Q: What does an ML model of a learned potential give for melt-quenched amorphous Si-Sr-O-N (cation ratio Si:Sr = 81:19, N/(N+O) = 0.18)?
A: The density is 2.9 g/cm³.

Q: What does an ML model of a learned potential give for melt-quenched amorphous Ge–Sb–S (18 at.% Ge, 21 at.% Sb and 61 at.% S)?
A: The density is 3.4 g/cm³.

Q: What does an ML model of a learned potential give for melt-quenched amorphous Ge–Si–Sb–S (19 at.% Ge, 38 at.% Si, 5 at.% Sb and 38 at.% S)?
A: The density is 2.9 g/cm³.

Task: estimate the ML model of a learned potential result for melt-quenched amorphous Ga–Si–Te–Se (25 at.% Ga, 22 at.% Si, 12 at.% Te and 41 at.% Se).
Answer: density 4.1 g/cm³

Task: estimate the ML model of a learned potential result for amorphous Te33Ge10Se57.
Answer: density 4.7 g/cm³

Q: What does an ML model of a learned potential give for melt-quenched amorphous Ta-Si-O-N (cation ratio Ta:Si = 56:44, N/(N+O) = 0.35)?
A: The density is 5.6 g/cm³.

Task: estimate the ML model of a learned potential result for amorphous Te49Al32Sr19 oxynitride with 15% N.
Answer: density 4.2 g/cm³

Q: What does an ML model of a learned potential give for melt-quenched amorphous Si-Al-Ta-O-N (cation ratio Si:Al:Ta = 65:22:13, N/(N+O) = 0.28)?
A: The density is 3.4 g/cm³.

Task: estimate the ML model of a learned potential result for melt-quenched amorphous Ge–As–Te–Se (11 at.% Ge, 35 at.% As, 7 at.% Te and 47 at.% Se).
Answer: density 4.3 g/cm³

Q: What does an ML model of a learned potential give for melt-quenched amorphous Sr0.5Y0.36Si0.14Ox?
A: The density is 4.4 g/cm³.

Task: estimate the ML model of a learned potential result for melt-quenched amorphous SiAlTiOx (Si:Al:Ti = 80:16:4).
Answer: density 2.2 g/cm³

Q: What does an ML model of a learned potential give for melt-quenched amorphous Si-Sr-O-N (cation ratio Si:Sr = 87:13, N/(N+O) = 0.37)?
A: The density is 2.9 g/cm³.

Q: What does an ML model of a learned potential give for amorphous As24Ge18Si11Te31Se16?
A: The density is 4.6 g/cm³.

Q: What does an ML model of a learned potential give for amorphous Ta59Si23La18 oxynitride with 40% N?
A: The density is 6.1 g/cm³.

Task: estimate the ML model of a learned potential result for melt-quenched amorphous La-Si-Y-Ti-O-N (cation ratio La:Si:Y:Ti = 37:33:24:6, N/(N+O) = 0.31).
Answer: density 4.9 g/cm³

Task: estimate the ML model of a learned potential result for melt-quenched amorphous Y0.39Al0.3Si0.25Ti0.06Ox.
Answer: density 3.8 g/cm³